Surrogate-model predictions

4H-SiC, vanadium incorporated on the silicon sublattice neighboring vanadium incorporated on the silicon sublattice by estimated hybrid DFT (HSE06) -> binding energy (positive if they attract) (vanadium_Si(+1) + vanadium_Si(+1) → vanadium_Si–vanadium_Si(+2)) -0.3 eV
wurtzite ZnO (space group No. 186), Se_O-Ca_Zn by ML-predicted hybrid DFT (HSE06) (remark: shallow levels aren't counted) -> transition level above valence band (+3/+2) 0.04 eV
ferroelectric orthorhombic HfO₂, Ti_Hf-Br_O by surrogate hybrid DFT (HSE06) (remark: shallow levels aren't counted) -> transition level below conduction band (+4/+3) 5.81 eV
diamond-cubic Si (space group No. 227), interstitial bromine diffusion, 1- charge state by surrogate DFT (r2SCAN) -> migration barrier 1.02 eV
2H-MoS2 (space group P63/mmc), Ni on Mo's site next to W on Mo's site by ML-hybrid DFT (HSE06) (remark: shallow levels aren't counted) -> transition level above valence band (0/-1) 0.45 eV
beta-Ga₂O₃, Crᵢ-Zn_Ga by estimated hybrid DFT (HSE06) -> binding energy (positive if they attract) (between neutral defects) 3.55 eV
2H-WSe₂ (space group No. 194), Oᵢ-Ta_W by ML-predicted hybrid DFT (HSE06) (remark: shallow levels aren't counted) -> transition level above valence band (0/-1) 0.16 eV
zinc-blende BAs, Ti_B-C_As by surrogate hybrid DFT (HSE06) (remark: shallow levels aren't counted) -> transition level above valence band (0/-1) 1.5 eV
wurtzite GaN, Oᵢ-Nᵢ by ML-predicted hybrid DFT (HSE06) -> binding energy (positive if they attract) (N_i(+1) + O_i(+1) → N_i–O_i(+2)) 1.42 eV
zinc-blende ZnS (space group No. 216), interstitial platinum diffusion, neutral charge state by ML-estimated DFT (r2SCAN) -> migration barrier 0.83 eV
α-quartz GeO2 (space group P3121), B on Ge's site next to N on O's site by surrogate hybrid DFT (HSE06) -> binding energy (positive if they attract) (B_Ge(0) + N_O(+2) → B_Ge–N_O(+2)) 2.75 eV
wurtzite AlN, Hᵢ-Cl_N by ML-predicted hybrid DFT (HSE06) -> binding energy (positive if they attract) (between neutral defects) 3.51 eV
zinc-blende AlAs (space group No. 216), interstitial tin diffusion, neutral charge state by ML-predicted DFT (r2SCAN) -> migration barrier 1.08 eV
anatase (TiO₂), Fᵢ-Al_Ti by ML-predicted hybrid DFT (HSE06) -> binding energy (positive if they attract) (Fermi level at mid-gap) 0.07 eV
monoclinic ordered Hf₀.₅Zr₀.₅O₂ (space group No. 7), Re_Zr-Mg_Hf, chemically ordered alloy by estimated hybrid DFT (HSE06) -> binding energy (positive if they attract) (Mg_Hf(-2) + Re_Zr(0) → Mg_Hf–Re_Zr(-2)) 0.14 eV
sinoite (Si₂N₂O), Cᵢ-Ca_Si by estimated hybrid DFT (HSE06) -> binding energy (positive if they attract) (Ca_Si(0) + C_i(+1) → Ca_Si–C_i(+1)) 2.65 eV
bixbyite In₂O₃ (space group No. 206), Te_O-S_O by surrogate hybrid DFT (HSE06) (remark: shallow levels aren't counted) -> transition level above valence band (+6/+4) 0.51 eV
β-Si₃N₄, Cᵢ-Al_Si by estimated hybrid DFT (HSE06) -> binding energy (positive if they attract) (Al_Si(-1) + C_i(-1) → Al_Si–C_i(-2)) -0.35 eV
theta-Al2O3 (space group C2/m), Cd on Al's site next to Li on Al's site by ML-estimated hybrid DFT (HSE06) -> binding energy (positive if they attract) (Fermi level at the conduction band's bottom) -0.99 eV
zinc-blende Si₀.₅Ge₀.₅, Beᵢ-Mn_Ge, chemically ordered alloy by ML-predicted hybrid DFT (HSE06) -> binding energy (positive if they attract) (Fermi level at the valence band's top) 0.28 eV
cubic Y₂O₃ (space group No. 206), Coᵢ-Sr_Y by ML-estimated hybrid DFT (HSE06) (remark: shallow levels aren't counted) -> transition level above valence band (0/-1) 4.54 eV
h-BN (space group P63/mmc), Mn on B's site next to N on B's site by ML-predicted hybrid DFT (HSE06) (remark: shallow levels aren't counted) -> transition level below conduction band (-1/-2) 0.63 eV
zinc-blende GaAs, O_As-Na_Ga by ML-predicted hybrid DFT (HSE06) -> binding energy (positive if they attract) (between neutral defects) 2.74 eV
diamond (C), Mnᵢ-S_C by ML-hybrid DFT (HSE06) (remark: shallow levels aren't counted) -> transition level above valence band (+2/+1) 1.48 eV